Estimated by a model fitted to DFT

When the In_Hf substitutional defect in the first coordination shell of Cd occupying one Hf site in monoclinic HfO2 is calculated with ML-estimated HSE06, the binding energy (positive if they attract) (between neutral defects) is 0.77 eV.
When the first-neighbour pair formed by one Ba atom in place of a host C atom and a single P atom replacing Si in 4H-SiC is calculated with ML-predicted HSE06, the energy lowering upon pairing, Ba_C(-1) + P_Si(+1) → Ba_C–P_Si(0) is 1.82 eV.